# Surrogate-model predictions for known or invented materials (not calculations)

We ran ML-r2SCAN+rVV10 with HSE06 band edges on the AgAlS2 (101)/Sr2Ta2O7 (010) heterointerface and found that its band offset VBM(AgAlS2) − VBM(Sr2Ta2O7) is 2.17 eV.
We ran ML-r2SCAN+rVV10 with HSE06 band edges on the cubic GaN (110)/SnSe2 (0001) heterointerface and found that its band offset VBM(GaN) − VBM(SnSe2) is -0.01 eV.
We ran ML-r2SCAN+rVV10 with HSE06 band edges on the KNdS2 (10-14)/Sr2PdO3 (001) heterointerface (remark: 4f levels left out) and found that its band offset VBM(KNdS2) − VBM(Sr2PdO3) is -0.03 eV.
We ran ML-r2SCAN+rVV10 with HSE06 band edges on the KMgF3 (100)/Bi2Te2S (0001) heterointerface and found that its band offset VBM(KMgF3) − VBM(Bi2Te2S) is -3.79 eV.